Surrogate-model predictions for real and hypothetical materials:

We ran ML-r2SCAN on BaZr$_2$MnBAu$_4$ (P6/mmm) and found that its predicted VBM–CBM gap is 0.00 eV.